Provenance: each value below was estimated by a machine-learned model emulating the named method, and none was calculated or measured. Some random noise has been added.

The association energy (neutral pair from neutral constituents, isolated defects minus complex) that ML-estimated HSE assigns to the Sn_Ge–Ca_Ge center in zinc-blende Si0.5Ge0.5 (alloy with ordered site occupancy) is 0.2 eV.
The ML-estimated HSE functional places the pair binding energy for neutral defects (isolated defects minus complex) for a hydrogen–silver defect pair (H<sub>Ge</sub>–Ag<sub>i</sub>) in diamond-cubic germanium at 2.5 eV.
Note that the ML-estimated HSE stepwise interstitial binding energy for diamond-cubic germanium (#227) containing the N interstitial attached to a cluster of three Te substituted next to a vacancy (remark: all defects neutral) is 1.7 eV.
We report the ML-estimated HSE binding energy for neutral defects (energy cost of separating the pair) for a defect pair of a P substitutional on Ge and an As substitutional on Ge (PGe–AsGe) in zincblende SiGe (ordered alloy) as about 0.7 eV.
